Estimates from a network trained on simulations for real and hypothetical materials (not first-principles results).

Formula  Symmetry  Functional  Strongest infrared line's intensity [km/mol]
BaLaAgSe3  Cmcm  ML-r²SCAN+rVV10 and r²SCAN  379